Machine-learning estimates, not calculations

| compound | theory | remark | separation work [J/m^2] |
|---|---|---|---|
| NbP(001)/SiC(110) (F-43m) interface | ML-predicted r²SCAN+rVV10 | this method failed a lab check: work of separation | 3.85 |
| Pt2Te3(0001)/ScAl3(111) interface | ML-predicted r²SCAN+rVV10 | - | 0.99 |
| Pm-3m ScPd3(100) on I-4 ZnGa2Se4(100) | ML-predicted r²SCAN+rVV10 | this method failed a lab check: work of separation | 1.66 |
| Cmcm Zr3AlN(001) on P6222 TaGe2(0001) | ML-predicted r²SCAN+rVV10 | - | 3.29 |
| Ba4Sb2O(001)/Ca3Ti2O7(100) interface | ML-predicted r²SCAN+rVV10 | - | 0.72 |
| PdTe(10-10)/Ge(110) interface | ML-predicted r²SCAN+rVV10 | this method failed a lab check: work of separation | 1.6 |
| Gd2BiO2(103)/Li(110) interface | ML-predicted r²SCAN+rVV10 | - | 1.24 |
| Pm-3m NdCd(110) on F-43m GaAs(110) | ML-predicted r²SCAN+rVV10 | this method failed a lab check: work of separation | 1.89 |
| P6/mmm ThIr5(11-21) on P4/mbm Nb3B2(110) | ML-predicted r²SCAN+rVV10 | - | 5.31 |
| SrRuO3(100)/HfB2(0001) interface | ML-predicted r²SCAN+rVV10 | - | 4.22 |
| Co2Si(001)/LaRh2(111) interface | ML-predicted r²SCAN+rVV10 | - | 3.07 |
| FeNi3(111)/Li(110) interface | ML-predicted r²SCAN+rVV10 | - | 2.27 |
| Ti5Te4(100)/ScTaO4(110) interface | ML-predicted r²SCAN+rVV10 | this method failed a lab check: work of separation | 0.78 |
| TbHg(111)/Ta(110) interface | ML-predicted r²SCAN+rVV10 | - | 2.98 |
| Mg2GeO4(111)/Cu2ZnSiS4(110) interface | ML-predicted r²SCAN+rVV10 | - | 1.37 |
| Ni3B(010)/Ni(110) interface | ML-predicted r²SCAN+rVV10 | - | 4.64 |